Crystal, Space group, Case, Method, Ionization energy [eV]
Cu2 La2 O5, C2/m, (201̄)-oriented surface, ML-r2SCAN, 4.66
Ag2 S2 Se1 Sn1, Cmc2₁, (100)-oriented surface, ML-r²SCAN+rVV10, 5.70
Al4 C1 Hf1 S6, F4̄3m, (110)-oriented surface, ML-r2SCAN, 6.05
Ga1 P1, F4̄3m, (110)-oriented surface, ML-r²SCAN+rVV10, 5.55
As1 O5 Ta1, P4/n, (001)-oriented surface, ML-r²SCAN+rVV10, 9.39
Ba3 P1 Sb1, Cmmm, (100)-oriented surface, ML-r²SCAN+rVV10, 2.76
Ca10As2S7, P21/c, (100) surface, ML-r2SCAN, 3.71
Co1 F4 K1, Cmcm, (010)-oriented surface, ML-r²SCAN+U, 6.85